Estimates, from a fitted model

Each compound, then its ML-estimated enthalpy of formation from the elements [eV/atom]
Li5FeI3Br4 = -1.38
AlAg₂F₅ = -2.50
TlSb3Br = -0.24
AsAgS (Pnma, #62) = -0.11
Cu3PbO = -0.30
PdPb4 = -0.14
GdS₂ = -1.96
MnCu₆O₈ = -0.96
Cd₂Ge = 0.01
LiS₂ = -0.75
CdHfO₃ = -2.83
SnH₄Sn₃ = 0.15
TiO₀.₅₃₇₆Pd₀.₀₂₂₄ = -2.01
CaGa4 = -0.36
AgRbS (Pnma) = -0.80
Ba₂Bi₄Cu₂S₁₂W = -0.80
GaLu₂ = -0.55
Ag2PtO2 = -0.34
Ca₄Ge₂SO₁₀ = -2.69
HgRb₄Br₆ = -1.64
ScCoTe₃ = -0.74
Be₁₃Nd = -0.15
Ag₄SO₅ = -0.79
Zr₂Y₂O₇ = -3.84
Fe₂Mn = -0.02
Ag₃Al = -0.09
La₃Sr₄O₁₀ = -3.27
SiNCl = -1.35
Si₂Pb₇S₁₄ = -0.54
GaVRh₂ = -0.54
Al2Mn = -0.22
MgNb3 = 0.03